# Neural-network predictions

We ran ML-r2SCAN+rVV10 on amorphous Al36Si35B29 oxide (remark: a learned potential made the glass) and found that its Young's modulus of elasticity is 66 GPa. We ran ML-r2SCAN+rVV10 on amorphous W59Ba41 oxide (remark: a learned potential made the glass) and found that its Young's modulus of elasticity is 34.9 GPa. When amorphous tin tungsten indium oxide (Sn0.72W0.14In0.14O2.07) is calculated with ML-r2SCAN+rVV10 (remark: a learned potential made the glass), the Young's modulus of elasticity is 111 GPa. When amorphous Ti-Hf-Si-O (cation ratio Ti:Hf:Si = 68:22:10) is calculated with ML-r2SCAN+rVV10 (remark: a learned potential made the glass), the Young's modulus of elasticity is 122 GPa. When amorphous ZrAlHfON (20.1 at.% Zr, 12.4 at.% Al, 10.3 at.% Hf, 13.2 at.% O and 44.1 at.% N) is calculated with ML-r2SCAN+rVV10 (remark: a learned potential made the glass), the Young's modulus of elasticity is 163 GPa. When amorphous SnCaMgON (22.1 at.% Sn, 18.5 at.% Ca, 4.5 at.% Mg, 30.2 at.% O and 24.7 at.% N) is calculated with ML-r2SCAN+rVV10 (remark: a learned potential made the glass), the Young's modulus of elasticity is 94 GPa. When amorphous aluminum boron barium silicon oxide (Al0.4B0.33Ba0.15Si0.12O1.485) is calculated with ML-r2SCAN+rVV10 (remark: a learned potential made the glass), the Young's modulus of elasticity is 61 GPa. When amorphous aluminum hafnium silicon zirconium oxide (Al0.46Hf0.24Si0.22Zr0.08O1.77) is calculated with ML-r2SCAN+rVV10 (remark: a learned potential made the glass), the Young's modulus of elasticity is 126 GPa. When amorphous C67B33 at 2.356 g/cm³ is calculated with ML-r2SCAN+rVV10 (remark: a learned potential made the glass), the Young's modulus of elasticity is 301 GPa. We ran ML-r2SCAN+rVV10 on amorphous As4Se96 (remark: a learned potential made the glass) and found that its Young's modulus of elasticity is 11.5 GPa. We ran ML-r2SCAN+rVV10 on amorphous SiAlLaON (27.7 at.% Si, 6.9 at.% Al, 6.1 at.% La, 27.9 at.% O and 31.4 at.% N) (remark: a learned potential made the glass) and found that its Young's modulus of elasticity is 145 GPa. We ran ML-r2SCAN+rVV10 on amorphous Zr64Hf16Al12Si8 oxynitride with 71% N (remark: a learned potential made the glass) and found that its Young's modulus of elasticity is 159 GPa.